Rough figures, taken from calculations and perturbed at random.

Approximate r2SCAN activation energy of diffusion for Pt migration by the vacancy mechanism in Ti (P63/mmc, hcp, on Ti's site, paired with a vacancy of Ti): 3.37 eV.
Method: approximate r2SCAN; property: energy relative to the main interface site (in place of Si, in the first atomic layer of Si); structure: As_Ge or As_Si at the Si0.75Ge0.25/Si(001) interface (1.69 × 10¹⁴ atoms per square centimeter) (remark: the alloy is an ordered stand-in); value: about 0.0 eV.
[approximate HSE06] The transition level below conduction band (0/-1) for a pair made of B at the Si position and a missing O atom in α-quartz silica (#154) is 2.43 eV.
If approximate r2SCAN is used for diffusion of Si-site N via Si vacancies in 4H-silicon carbide (q = -2, unpaired electrons: 1), the resulting migration barrier (within the (0 0 1) plane) is 6.4 eV.
With approximate HSE06, the binding energy (positive if they attract) (Fermi level at the valence band's top) for a pair made of substitutional B and substitutional Sn in diamond-cubic germanium is about 0.0 eV.
For nickel monoaluminide (110)/orthorhombic perovskite-type lanthanum gallate (120) (remark: this method failed its lab check), we find the approximate r²SCAN+rVV10 work of separation to be about 0.88 J/m².
For diffusion of Ta-site Re via Ta vacancies in WC-type tantalum nitride, we find the approximate r2SCAN upper bound on the migration barrier (in all three dimensions) to be 3.62 eV.
For a pair made of Na at the Ca position and O at the F position in alpha-calcium fluoride (remark: the host may rearrange around Na_Ca–O_F(+1)), approximate PBE0 gives the transition level above valence band (+2/+1) as 1.10 eV.
Estimated binding energy (positive if they attract) (N_O(+4) + Ti_Ga(+1) → N_O–Ti_Ga(+5)) for a pair made of N at the O position and Ti at the Ga position in beta-gallium(III) oxide (remark: N_O–Ti_Ga(+5) may not be converged; the host may rearrange around N_O–Ti_Ga(+5)) (approximate r2SCAN): about -2.3 eV.
Next is tellurium substituted for arsenic at the interface of In0.25Ga0.75As grown on GaAs(001) (1.56 × 10¹⁴ atoms per square centimeter), where approximate HSE06 puts the segregation energy (from the interior of In0.25Ga0.75As) at about 0.0 eV.
With the approximate r2SCAN functional, the metastable transition level above valence band (+2/+1) for a pair made of C at the N position and a missing N atom in beta-silicon nitride (#176) works out to about -0.1 eV.
